Estimated by a model fitted to DFT

The V_Hf-O_i pair in polar orthorhombic HfO2 was studied in ML-estimated HSE06, where its charge-conserving binding energy for v_Hf(0) + O_i(0) → v_Hf–O_i(0) equals 2.22 eV.